# Values estimated by a neural network for materials that may not exist (not calculations)

Calculations on BeAl$_{2}$O$_{4}$(101) grown on IrF$_{3}$(01-12) with ML-r²SCAN+rVV10 (remark: this method failed a lab check) yield a work of separation of 2.2 J/m².
Calculations on NbAu$_{2}$(11-20) grown on MoSe$_{2}$(0001) with ML-r²SCAN+rVV10 (remark: this method failed a lab check) yield a work of separation of 1.0 J/m².
With ML-r²SCAN+rVV10, we obtain for Fm-3m TaN(100) on P212121 Ag2GeO3(001) (remark: this method failed a lab check) a work of separation of 2.8 J/m².
Calculations on HgF$_{2}$(111) grown on Ni$_{2}$Ga(101) (I4/mcm), fit 2 with ML-r²SCAN+rVV10 (remark: this method failed a lab check) yield a work of separation of 1.9 J/m².
With ML-r²SCAN+rVV10, we obtain for ferroelectric orthorhombic HfO$_{2}$(100) grown on K$_{2}$Te(110) (remark: this method failed a lab check) a work of separation of 0.7 J/m².
Calculations on Hf$_{2}$Ge(211) grown on CeO$_{2}$(111) with ML-r²SCAN+rVV10 (remark: this method failed a lab check) yield a work of separation of 2.6 J/m².
Calculations on Ti$_{5}$Si$_{4}$(100) grown on hexagonal MoTe$_{2}$(0001) with ML-r²SCAN+rVV10 (remark: this method failed a lab check) yield a work of separation of 1.1 J/m².
Calculations on rhombohedral Al$_{2}$O$_{3}$(01-12) grown on Pt$_{3}$Si(110) with ML-r²SCAN+rVV10 (remark: this method failed a lab check) yield a work of separation of 1.6 J/m².
With ML-r²SCAN+rVV10, we obtain for SiC(100) (F-43m) grown on AlInAs$_{2}$(112) [zincblende (110)], fit 4 (remark: this method failed a lab check) a work of separation of 2.9 J/m².
Calculations on AlGaAs$_{2}$(112) [zincblende (110)] grown on FeGa$_{3}$(101) with ML-r²SCAN+rVV10 (remark: this method failed a lab check) yield a work of separation of 1.6 J/m².
With ML-r²SCAN+rVV10, we obtain for Sr$_{2}$In$_{2}$O$_{5}$(100) grown on MgBr$_{2}$(0001) (remark: this method failed a lab check) a work of separation of 0.3 J/m².
With ML-r²SCAN+rVV10, we obtain for K$_{2}$Te(110) grown on PbPo(100) (remark: this method failed a lab check) a work of separation of 0.4 J/m².
Calculations on TaN(10-10) (P-6m2) grown on Zr$_{2}$Si(211), fit 3 with ML-r²SCAN+rVV10 (remark: this method failed a lab check) yield a work of separation of 2.9 J/m².
With ML-r²SCAN+rVV10, we obtain for KMgH$_{3}$(110) grown on AlTaO$_{4}$(010) (remark: this method failed a lab check) a work of separation of 1.2 J/m².
Calculations on Au(111) grown on LaCd(110) with ML-r²SCAN+rVV10 (remark: this method failed a lab check) yield a work of separation of 2.7 J/m².
Calculations on ZrIr$_{3}$(110) grown on Bi$_{2}$O$_{2}$Se(103) with ML-r²SCAN+rVV10 (remark: this method failed a lab check) yield a work of separation of 2.4 J/m².
With ML-r²SCAN+rVV10, we obtain for Rb$_{2}$S(111) grown on NaLuS$_{2}$(0001) (remark: this method failed a lab check) a work of separation of 0.8 J/m².
With ML-r²SCAN+rVV10, we obtain for Ag(110) grown on CdP$_{2}$(100) (remark: this method failed a lab check) a work of separation of 1.2 J/m².
Calculations on TaC(100) grown on BaSiN$_{2}$(010), fit 2 with ML-r²SCAN+rVV10 (remark: this method failed a lab check) yield a work of separation of 0.5 J/m².
With ML-r²SCAN+rVV10, we obtain for P-31m Li2ZrF6(10-11) on Pca21 HfO2(110), fit 2 (remark: this method failed a lab check) a work of separation of 1.3 J/m².
Calculations on TiPtSn(110) grown on Ca$_{2}$Ta$_{2}$O$_{7}$(110) with ML-r²SCAN+rVV10 (remark: this method failed a lab check) yield a work of separation of 1.1 J/m².
Calculations on cubic GaN(110) grown on Ca$_{4}$Bi$_{2}$O(001) with ML-r²SCAN+rVV10 (remark: this method failed a lab check) yield a work of separation of 1.1 J/m².
With ML-r²SCAN+rVV10, we obtain for Fm-3m K2Se(110) on P-4m2 HgCdTe2(001) [zincblende (100)] (remark: this method failed a lab check) a work of separation of 0.5 J/m².
With ML-r²SCAN+rVV10, we obtain for BaMoO$_{3}$(100) grown on InGaP$_{2}$(112) [zincblende (110)] (remark: this method failed a lab check) a work of separation of 1.0 J/m².